ML estimates for known or invented materials (not calculations)

ML-DFT-r2SCAN run on Sn₄Ru₅Ta (space group P4/mmm, #123) finished: elastic constant (C44) = 51.5 GPa